Formula; Space group; Case; Theory; Remark; Result
TlVO3; Pc; -; ML-r2SCAN; -; conduction-band effective mass 5.1 mₑ
Li15La5Te9Se6; No. 5; vacancy on the tellurium sublattice; ML-DD-RSH-CAM; further charges may be stable; ε(1+/0) − Ev 2.51 eV
Sn12H28Ir2O4Pd; No. 2; -; ML-HSE06; -; estimated electronic band gap 1.71 eV
hexagonal Co(10-10) deposited on orthorhombic SrCaSi(100); -; -; ML-r²SCAN+rVV10 with HSE06 band edges; this method failed a lab check; Schottky barrier Φn 0.25 eV
Cu2Cs2SeS3; No. 5; -; ML-r2SCAN; -; isotopically pure average lattice thermal conductivity at 300 K (r2SCAN, BTE) 0.65 W m-1 K-1
β-Ga2O3/β-(Al0.75Ga0.25)2O3 heterostructure on a (010) β-Ga2O3 substrate; -; -; an ML model of a dielectric-dependent hybrid + spin-orbit coupling; this method failed a lab check; conduction band offset ΔEc (positive if lower in β-Ga2O3) 1.46 eV
Na2CoPoO6; Cc; -; ML-r²SCAN+U; -; conduction-band effective mass 2.48 mₑ
tetragonal AgInSe2(110)/cubic LaMg(110) junction, fit 4; -; -; ML-r²SCAN+rVV10; this method failed a lab check; ideal work of separation 2.10 J/m²
Sb2TeS2; No. 62; -; ML-r²SCAN+rVV10, quasi-harmonic to first order; -; average linear CTE at 300 K (r2SCAN) 20.6 ppm/°C
F-43m BeTe(100) on Pbcm TlF(100); -; -; ML-r²SCAN+rVV10; this method failed a lab check; ideal work of separation 0.43 J/m²
Cd7In4Hg9Te15P4S; Pc; S on P's site, in the growth that favours it most; ML-r²SCAN+rVV10 with HSE06 band edges; further charges may be stable; formation energy with the Fermi level at midgap 0.44 eV
amorphous Ni67Fe17Hf16; -; -; ML-r2SCAN; a learned potential made the glass; mass per unit volume 10.40 g/cm^3
Cs2TlI3; No. 71; -; ML-r²SCAN+rVV10; -; effective mass (holes) 1.45 mₑ
In0.75Al0.25P/Hg0.125Zn0.5Cd0.375Se on InP(001); -; -; ML-HSE06 + spin-orbit coupling; this method failed a lab check; conduction band offset ΔEc (positive if lower in In0.75Al0.25P) -0.55 eV
Zr10In7Co4Ag; No. 127; -; ML-r2SCAN; -; E_form -0.34 eV/atom
AcMgBiO; No. 129; temperature: 300; ML-r2SCAN; -; isotopically pure average lattice thermal conductivity at 300 K (r2SCAN, BTE) 4.5 W m-1 K-1